Calculated results with some random noise added

1. monoclinic HfO2, Sr on Hf's site next to a vacancy of O: approximate HSE06 (remark: the host may rearrange around Sr_Hf–v_O(+2); a lower state of Sr_Hf–v_O(+2) may be missing) depth of the +2/0 level below the CBM 5.38 eV
2. zinc-blende GaP, Cd on Ga's site next to N on P's site: approximate HSE06 pair binding energy at total charge -1 0.01 eV
3. 4H-SiC, nearest-neighbour configuration of O on the C sublattice and one F atom in an interstitial position: approximate HSE06 binding energy of the complex formed via O_C(+2) + F_i(-1) → O_C–F_i(+1) 2.43 eV
4. diamond cubic Si (Fd-3m), Zn replacing a Si atom beside a C atom occupying a Si site: approximate HSE06 fixed-charge binding energy (q = 0) 0.41 eV
5. wurtzite AlN, complex of a C_N substitution and a Ga_Al substitution: approximate HSE06 binding energy evaluated at the conduction band's bottom 0 eV
6. monoclinic ZrO2, C-on-O substitution and Ta at a site normally held by Zr on neighbouring sites: approximate HSE06 (remark: the host may rearrange around C_O–Ta_Zr(+7); C_O–Ta_Zr(+7) may not be converged; C_O(+6) may not be converged) binding energy evaluated at the host's own trapped hole's level -0.85 eV
7. sinoite (Si2N2O), vacancy of N next to a vacancy of Si: approximate HSE06 (remark: v_N–v_Si(-3) can rearrange into a lower defect; v_N–v_Si(-3) may not be converged; v_N–v_Si can rearrange into a lower defect; v_N can rearrange into a lower defect; the host may rearrange around v_Si(-2); v_Si can rearrange into a lower defect) charge-conserving binding energy for v_N(-1) + v_Si(-2) → v_N–v_Si(-3) 5.07 eV
8. ZnS, +2 state of Ti in interstitial configuration, zinc-blende, unpaired electrons: 2: approximate HSE06 hopping barrier for long-range diffusion (in all three dimensions) 1.38 eV